CsIF8 (space group P4/nmm) by ML-r2SCAN meta-GGA -> CBM effective mass 1.38 m_e
amorphous Si47Sr23Sc23Ti7 oxynitride with 14% N by an ML model of a learned potential -> mass per unit volume 3.36 g/cm^3
Lu7W7O30 (space group R-3) by ML-r2SCAN+U -> shear modulus of elasticity 78 GPa
glassy (SiO2)0.947(Al2O3)0.032(Nb2O5)0.021 by ML-r2SCAN+rVV10 (remark: a learned potential made the glass) -> formation energy per atom -2.97 eV per atom
Na2ZnTe2 (space group Ibam), (010) face by ML-r2SCAN+rVV10 -> E_vac − E_VBM 4.71 eV
GaPd (space group P4/mmm), (101) face by ML-r2SCAN meta-GGA -> work function 4.70 eV
SmWN3 (space group R3c), (11-20) surface by ML-r2SCAN meta-GGA (remark: 4f levels left out) -> E_vac − E_VBM 5.64 eV
P2Ti4O11 (space group P2_1/c), (100) face, from the bulk band edges by ML-r2SCAN+U -> E_vac − E_VBM 4.97 eV
H11C10BrO (space group Amm2) by ML-r2SCAN+rVV10 -> hole mass 4.6 m_e
CdMg2Se3 (space group C222_1), fluorine substitutional on selenium (F_{Se}) by an ML model of the study of a defect (r2SCAN, against HSE06's band edges, with one trapped carrier's self-interaction removed) (remark: further charges may be stable) -> mid-gap defect formation energy in the most favourable chemical-potential limit 1.20 eV
OsTl on amorphous Al2O3 by ML-r2SCAN meta-GGA (remark: a learned potential made the glass; this method failed a lab check) -> Φ_m,eff 3.93 eV
AgScSe2(10-10) [P-3m1] with a PbF2(111) [Fm-3m] overlayer, fit 2 by ML-r2SCAN+rVV10 (remark: this method failed a lab check) -> work of separation per unit area 0.93 J/m^2
NaAuSbAs (space group Pna2_1), temperature: 300 by ML-r2SCAN meta-GGA -> lattice contribution to the thermal conductivity at room temperature (directional average, single isotope per element, r2SCAN + BTE) 0.68 W/(m·K)
MgSiSb2 (space group P21), (001) surface by ML-r2SCAN+rVV10 -> E_vac − E_VBM 4.90 eV
largely disordered TaNi gate electrode on HfO2, with 2 interfacial O atoms per nm² by ML-r2SCAN meta-GGA (remark: a learned potential made the glass) -> unrelaxed work of separation 3.56 J/m^2
glassy (Al2O3)0.394(Y2O3)0.284(Sc2O3)0.156(SiO2)0.165 by ML-HSE06 hybrid DFT (remark: a learned potential made the glass) -> predicted electronic band gap taking tail states into account 5.37 eV
glassy (PbO)0.788(Na2O)0.212 by ML-r2SCAN+rVV10 (remark: a learned potential made the glass) -> formation energy per atom -1.38 eV per atom
Cu2O(111) [Pn-3m] with a TiSe2(0001) [P-3m1] overlayer by ML-r2SCAN+rVV10 (remark: this method failed a lab check) -> work of separation per unit area 0.78 J/m^2
Rh (space group P6/mmm), dilute Pd solute by ML-r2SCAN meta-GGA -> solution energy relative to the elemental solute 0.29 eV
Ce7Zn2Ga3Cu3 (space group C2/m) by ML-r2SCAN meta-GGA -> E_form -0.34 eV per atom
Ni3AlSn (space group P-1) by ML-r2SCAN meta-GGA -> plasma frequency 4.14 eV
Rb2O (space group P63/mmc) by ML-HSE06+D3 -> predicted E_g 2.70 eV
LaSc0.75Ga0.25O3/Ba0.5Sr0.5Zr0.25Hf0.75O3 heterojunction on SrTiO3(001) by an ML model of a dielectric-dependent hybrid+SOC (remark: this method failed a lab check) -> conduction-band edge of Ba0.5Sr0.5Zr0.25Hf0.75O3 above that of LaGa0.25Sc0.75O3 -1.15 eV
NbGeH (space group P-6m2) by ML-r2SCAN meta-GGA -> K_0 169 GPa